A fitted model's guesses for possibly hypothetical materials:

Calculations on Y$_2$Pa$_2$AlSiRh$_6$C$_8$ in #2 with ML-DFT (r2SCAN) yield a G-modulus of 65 GPa.

With ML-DFT (r2SCAN), we obtain for W$_{11}$Sc$_9$Ge$_4$Si$_{12}$ in #6 an incompressibility of 176 GPa.